Estimates, from a fitted model

The room-temperature ML-estimated Young's modulus of Rb2AsBH6 is 15.3 gigapascals.